Properties predicted by machine learning for known or invented materials (not calculations):

According to ML-HSE06 with spin–orbit coupling, the In0.4375Ga0.5625As/InAs0.125P0.875 interface, strained to InP (001) (remark: this method failed a lab check) has a conduction band discontinuity ΔEc (positive if higher in InAs0.125P0.875) of 0.23 eV.

At the ML-HSE06 with spin–orbit coupling level, the Zn0.5625Cd0.4375S/Al0.25Ga0.75As0.5625Sb0.4375 interface, strained to GaAs (110) (remark: this method failed a lab check) shows a conduction band discontinuity ΔEc (positive if higher in Al0.25Ga0.75As0.5625Sb0.4375) of 0.42 eV.

According to ML-HSE06 with spin–orbit coupling, the In0.6875Ga0.3125As0.875P0.125/AlSb interface, strained to GaSb (001) (remark: this method failed a lab check) has a conduction band discontinuity ΔEc (positive if higher in AlSb) of 1.33 eV.

At the ML-HSE06 with spin–orbit coupling level, the Si0.78125Ge0.21875/Si interface, strained to Ge (001) (remark: this method failed a lab check) shows a conduction band discontinuity ΔEc (positive if higher in Si) of -0.17 eV.

At the ML-HSE06 with spin–orbit coupling level, the In0.6875Ga0.3125As/AlN interface, strained to CdSe (001) (remark: this method failed a lab check) shows a conduction band discontinuity ΔEc (positive if higher in AlN) of 1.57 eV.

According to ML-HSE06 with spin–orbit coupling, the In0.1875Ga0.8125N/Al0.25Ga0.75N interface, strained to AlN (0001) (remark: this method failed a lab check) has a conduction band discontinuity ΔEc (positive if higher in Al0.25Ga0.75N) of 0.89 eV.

At the ML-HSE06 with spin–orbit coupling level, the In0.25Ga0.75As/AlP interface, strained to In0.75Al0.25As (001) (remark: this method failed a lab check) shows a conduction band discontinuity ΔEc (positive if higher in AlP) of 0.28 eV.

At the ML-HSE06 with spin–orbit coupling level, In0.8125Ga0.1875As/In0.75Al0.25As0.1875P0.8125 on InP(001) (remark: this method failed a lab check) shows a conduction band discontinuity ΔEc (positive if higher in In0.75Al0.25As0.1875P0.8125) of 0.68 eV.

At the ML-HSE06 with spin–orbit coupling level, Al0.0625Ga0.9375P0.375Sb0.625/AlP on In0.3125Ga0.6875As(001) (remark: this method failed a lab check) shows a conduction band discontinuity ΔEc (positive if higher in AlP) of -0.65 eV.

At the ML-HSE06 with spin–orbit coupling level, the GaAs/Al0.5625Ga0.4375As interface, strained to In0.125Ga0.875As (110) (remark: this method failed a lab check) shows a conduction band discontinuity ΔEc (positive if higher in Al0.5625Ga0.4375As) of 0.47 eV.

At the ML-HSE06 with spin–orbit coupling level, the In0.5625Ga0.4375P/Si0.125Ge0.875 interface, strained to GaAs (001) (remark: this method failed a lab check) shows a conduction band discontinuity ΔEc (positive if higher in Si0.125Ge0.875) of -0.12 eV.

At the ML-HSE06 with spin–orbit coupling level, the AlAs0.8125Sb0.1875/Hg0.1875Mg0.8125S interface, strained to InP (110) (remark: this method failed a lab check) shows a conduction band discontinuity ΔEc (positive if higher in Hg0.1875Mg0.8125S) of -0.58 eV.

At the ML-HSE06 with spin–orbit coupling level, Cd0.0625Mg0.9375S/In0.4375Ga0.5625P on GaAs(001) (remark: this method failed a lab check) shows a conduction band discontinuity ΔEc (positive if higher in In0.4375Ga0.5625P) of -0.32 eV.

According to ML-HSE06 with spin–orbit coupling, the MgTe/Hg0.625Zn0.375Te interface, strained to MgTe (110) (remark: this method failed a lab check) has a conduction band discontinuity ΔEc (positive if higher in Hg0.625Zn0.375Te) of -1.58 eV.

At the ML-HSE06 with spin–orbit coupling level, the Al0.0625Ga0.9375As/GaAs0.6875P0.3125 interface, strained to GaAs (001) (remark: this method failed a lab check) shows a conduction band discontinuity ΔEc (positive if higher in GaAs0.6875P0.3125) of 0.14 eV.

At the ML-HSE06 with spin–orbit coupling level, InAs0.6875P0.3125/In0.4375Al0.1875Ga0.375As0.375P0.625 on InP(001) (remark: this method failed a lab check) shows a conduction band discontinuity ΔEc (positive if higher in In0.4375Al0.1875Ga0.375As0.375P0.625) of 0.52 eV.